Estimates for ideal, clean interfaces

[ML-estimated r2SCAN+rVV10] KO(111) on a GaF₃(011̄2) substrate: work of separation = 0.62 J/m2
[ML-estimated r2SCAN+rVV10] P63/mmc Hf2S(10-12) on P21/c Ag2SiS3(001) (remark: this method failed a lab check: work of separation): work of separation = 2.08 J/m2
[ML-estimated r2SCAN+rVV10] TiSi₂(001) (Cmcm) on a TbN(100) substrate (remark: this method failed a lab check: work of separation): work of separation = 1.83 J/m2
[ML-estimated r2SCAN+rVV10] NbIr₃(100) on a Ti(0001) substrate: work of separation = 6.55 J/m2
[ML-estimated r2SCAN+rVV10] Fm-3m Al(111) on Fd-3m Bi2Ir2O7(110): work of separation = 4.26 J/m2
[ML-estimated r2SCAN+rVV10] P-3m1 Ti2O(0001) on C2/c SrAl4O7(100) (remark: this method failed a lab check: work of separation): work of separation = 1.9 J/m2
[ML-estimated r2SCAN+rVV10] TiSi₂(010) (Cmcm) on a HfSe₃(001) substrate (remark: this method failed a lab check: work of separation): work of separation = 1.79 J/m2
[ML-estimated r2SCAN+rVV10] Im-3m W(110) on I4/mmm CaO2(001) (remark: this method failed a lab check: work of separation): work of separation = 6.93 J/m2
[ML-estimated r2SCAN+rVV10] Ni₂Si(101) on a Na₃P(0001) substrate (remark: this method failed a lab check: work of separation): work of separation = 1.4 J/m2
[ML-estimated r2SCAN+rVV10] Pm-3m YAg(110) on Fd-3m Bi2Ir2O7(100): work of separation = 4.07 J/m2
[ML-estimated r2SCAN+rVV10] BaH₂(100) on a Cu₃NbS₄(110) substrate: work of separation = 1.06 J/m2
[ML-estimated r2SCAN+rVV10] Ir₂Si(100) on a NbAs(001) substrate: work of separation = 5.29 J/m2
[ML-estimated r2SCAN+rVV10] ScSe(100) on a BaCl₂(001) substrate (remark: this method failed a lab check: work of separation): work of separation = 0.42 J/m2
[ML-estimated r2SCAN+rVV10] VRh₃(100) on a Pd₄Se(001) substrate: work of separation = 4.83 J/m2
[ML-estimated r2SCAN+rVV10] PrH₂(111) on a V₂AlC(101̄0) substrate: work of separation = 1.37 J/m2
[ML-estimated r2SCAN+rVV10] CaMg₂Bi₂(0001) on a hexagonal CdS(0001)B substrate: work of separation = 1.07 J/m2